Formula	Symmetry	Functional	Electronic permittivity
RaSrMn3B2O8	P-1	ML-HSE06	3.23